Estimates from a network trained on simulations for materials that may not exist (not simulated directly)

According to ML-DFT (r2SCAN), Sr3PbO4 (R3m) has an effective mass of electrons of 0.60 m0.
At the ML-DFT (r2SCAN) level, Cu$_{3}$Pd$_{3}$Ru (C2/c) shows a predicted E$_{g}$ of 0.00 eV.
According to ML-DFT (r2SCAN), LiCdGaTe$_{3}$ (I$\bar{4}$2d) has a compression modulus of 32.5 GPa.
According to ML-DFT (r2SCAN), Hf3Ni4Sb2Se2 (I-42m) has a total (electronic + ionic) dielectric constant of 19.7.
According to ML-r2SCAN+rVV10, TcC$_{3}$O$_{3}$I (I$\bar{4}$3m) has a predicted E$_{g}$ of 2.91 eV.
At the ML-DFT (r2SCAN) level, amorphous As45La37Mg18 oxide (remark: a learned potential made the glass) shows an energy of formation of -2.79 eV per atom.
According to ML-DFT (PBEsol), YRuIrGa (F$\bar{4}$3m) has an elastic shear modulus of 60 GPa.
At the ML-DFT (r2SCAN) level, Ba$_{2}$Pt$_{2}$InSn$_{3}$ (Cm) shows a compression modulus of 55 GPa.
At the ML-r2SCAN+rVV10 level, glassy boron silicon oxynitride (Si/(B+Si) = 0.06, N/(N+O) = 0.16) (remark: a learned potential made the glass) shows a mass density of 2.05 g/cc.
At the ML-r2SCAN with HSE06 band edges level, the ScRh$_{3}$/O-terminated diamond(110) interface (remark: this method failed a lab check) shows an E$_{c}$ − E$_{F}$ at the interface of 3.66 eV.
At the ML-DFT (r2SCAN) level, YMgIn$_{11}$ (C2/m) shows a predicted E$_{g}$ of 0.00 eV.
At the ML-r2SCAN+rVV10 level, InSb$_{3}$ (P4/nmm) shows a formation energy from the elements of 0.04 eV per atom.
According to ML-r2SCAN+rVV10, glassy B$_{0.68}$Sr$_{0.15}$Zr$_{0.11}$Si$_{0.06}$O$_{1.51}$ (remark: a learned potential made the glass) has an E-modulus of 53 GPa.
According to ML-hybrid DFT (HSE06), Ni$_{2}$Fe$_{3}$Cr(TaO$_{4}$)$_{6}$ (R3) has a predicted E$_{g}$ of 1.47 eV.
According to ML-DFT (r2SCAN), TlAlTeO6 (P-421m) has a r2SCAN-BTE orientationally averaged lattice thermal conductivity at room temperature in the isotopically pure limit of 9.7 W/mK.
According to ML-r2SCAN+rVV10, amorphous Zn53N47 oxide (remark: a learned potential made the glass) has an E-modulus of 58 GPa.
At the ML-DFT (r2SCAN) level, an amorphous SiO$_{2}$/HfO$_{2}$ stack with an oxide layer whose cations are 75% tin and 25% uranium (remark: a learned potential made the glass; this method failed a lab check; the HfO2 is largely crystalline) shows a ΔVt of -0.071 V.
At the ML-DFT (r2SCAN) level, glassy Se$_{0.5}$Ge$_{0.32}$Si$_{0.18}$ (remark: a learned potential made the glass) shows a static dielectric constant of 13.3.
According to ML-r2SCAN+rVV10, Ba$_{2}$BiTlS$_{5}$ (Cmc2$_{1}$) has a m$_{h}$ of 1.01 m0.
According to ML-DFT (r2SCAN), a dilute W solute in Y (P63/mmc) has a solution enthalpy referenced to the pure solute element of 1.89 eV.
According to ML-r2SCAN+U, Ba$_{3}$PaV$_{2}$O$_{9}$ (Cm) has a predicted E$_{g}$ of 0.66 eV.
At the ML-PBE0 level, SrMo$_{2}$O$_{7}$ (Ama2) shows an ion-clamped dielectric constant of 3.05.
According to ML-hybrid DFT (HSE06), C$_{12}$H$_{14}$FeF$_{2}$I$_{2}$O$_{8}$ (C2/m) has a predicted E$_{g}$ of 2.85 eV.
At the ML-DFT (r2SCAN) level, BeIn$_{3}$Co (R$\bar{3}$m) shows a bulk resistivity at room temperature of 25.0 μΩ·cm.